compound  space group  theory  energy of formation [eV/atom]
SrEuAl4Ga4Ir  P6322, #182  ML-r2SCAN  -0.54
CaIn6Sn  P4/mmm, #123  ML-r2SCAN  -0.16
LiTlS2  I-42d, #122  ML-r2SCAN+rVV10  -0.77
Y2PdGe  P21/m  ML-r2SCAN+rVV10  -0.98
V2CaC  P63/mmc, #194  ML-r2SCAN  -0.22
B7C2N7  Cm, #8  ML-r2SCAN  -1.14
ScCu5In7  Imm2, #44  ML-r2SCAN  -0.11
MnGeNF  P-1  ML-r2SCAN  -1.06
UCoAl  P-62m, #189  ML-r2SCAN  -0.28
CaTeC2  P1  ML-r2SCAN+rVV10  -0.46
Si69N4  R3m, #160  ML-r2SCAN+rVV10  -0.02
MgLa  P4/mmm, #123  ML-r2SCAN+rVV10  -0.07